Estimated by a model fitted to DFT

- film of Zn<sub>3</sub>Mo<sub>2</sub>O<sub>9</sub> (10-2) on cubic C (100): estimated r2SCAN+rVV10 work of separation 1 J/m²